README: all listed values are machine-learned estimates of what the stated method would give and should not be cited as calculations or measurements. Some random noise has been added.

With the ML-estimated r2SCAN functional, the dopant segregation energy (positive if the dopant prefers the semiconductor interior to every interface site) for the H interstitial at the interface of Si(111) with an overlayer of PtGe (remark: an idealized interface) works out to -0.31 eV.
Next is Si2N2O (Cmc21) containing the Cr-on-Si substitution and the Si vacancy as nearest neighbours, where ML-estimated HSE06 puts the binding energy (drop in energy from two distant neutral defects to one neutral pair) at about 3.4 eV.
With the ML-estimated r2SCAN functional, the film-substrate work of separation (including relaxation, with the impurity remaining on the surface where it is more stable) for an interface holding O at a coverage of 0.12 ML between Co(0001) and Y2SiO5(-111) (X2 oxyorthosilicate structure) (remark: not checked against measurements) works out to 1.0 J/m².
ML-estimated r2SCAN | an extra vanadium atom between lattice sites at the interface of Ge(111) with an overlayer of Ca5Si3 (relaxed from COD 1525743) (remark: an idealized interface) | segregation energy (best interface site versus semiconductor bulk, negative values favour pile-up) | -1.2 eV
The ML-estimated r2SCAN value of the interface segregation energy for the vanadium interstitial placed at the Al-on-Ge(111) interface (remark: an idealized interface) is about -2.04 eV.
The ML-estimated r2SCAN data give the segregation energy (best interface site versus semiconductor bulk, negative values favour pile-up) for the amorphous Dy0.6Hf0.4O1.7/SiGe3(001) heterointerface hosting one vanadium atom in an interstitial position (remark: an idealized interface; a learned potential made the glass) as -6.51 eV.
Going by ML-estimated r2SCAN, the interface segregation energy (lowest-energy interface site minus semiconductor bulk site) for substitutional P at an interface site in the Re/SiGe(110) stack (remark: an idealized interface) should be -1.4 eV.
For the Rh(111)/Si-ended X1 oxyorthosilicate-type La2SiO5(010) interface after the addition of S at an areal density of 6.5 nm^-2 (remark: not checked against measurements), we find the ML-estimated r2SCAN relaxed separation work to be about 0.14 J/m2.
The ML-estimated r2SCAN result for the bulk-to-interface transfer energy (dopant energy at the best interface site minus that in the semiconductor) of substitutional B in the interfacial region of Pd/Si(001) (remark: an idealized interface) is -1.05 eV.
With exchange and correlation described by ML-estimated r2SCAN, the relaxed separation energy per unit area for the W(110)/monazite-type LaPO4(010) junction incorporating an amount of O equivalent to 0.83 ML (remark: not checked against measurements) is about 0.4 J/m2.
Question: For Al(001) deposited over an amount of Cl equivalent to 0.20 ML on VN(001) (rock salt structure) (remark: this method has passed no lab check, and failed one on pairs that react), what is the interfacial work of separation (both surfaces relaxed, impurity retained by the one that binds it more strongly) in ML-estimated r2SCAN+rVV10? Answer: 0.80 J/m².
At the ML-estimated HSE06 level, the defect binding energy (pair and separate parts all uncharged, positive means bound) for BAs with the Al_i defect sitting right next to one Na atom in an interstitial position is 1.1 eV.
We consider the Cr(110)/A-type sesquioxide-type La2O3(0001) boundary decorated with 12.2 atoms/nm² of O (remark: not checked against measurements), for which the ML-estimated r2SCAN relaxed separation work is 1.0 J/m2.
